Estimates for ideal, clean interfaces

## film of MgB2(10-10) (P6/mmm) on NaInSe2(11-20) (R-3m)
ML-predicted r2SCAN+rVV10 results
remark: this method failed a lab check: work of separation
work per unit area to separate the interface into two free surfaces: 1.3 J/m2